Q: What does ML-r2SCAN with hybrid band edges give for the Sn0.9Ca0.1O1.9/4H-SiC interface (remark: a learned potential made the glass; this method failed a lab check)?
A: The conduction-band offset ΔEc (Sn0.9Ca0.1O1.9 minus 4H-SiC) is -1.85 eV.

Q: What does an ML model of the study of a defect (r2SCAN, against HSE06's band edges) give for the point defect H_{i} in tin dioxide [P42/mnm] (remark: further charges may be stable)?
A: The formation energy of the defect with the Fermi level at mid-gap, under growth conditions that favour it is -0.53 eV.

Task: estimate the ML-r2SCAN+rVV10 result for Fd-3m LiGa (111) with a Fdd2 PdF4 (110) overlayer (remark: this method failed a lab check).
Answer: ideal work of separation 4.57 J/m²

Q: What does ML-r2SCAN meta-GGA give for LiZr3Al2N [Fd-3m]?
A: The bulk modulus is 121 GPa.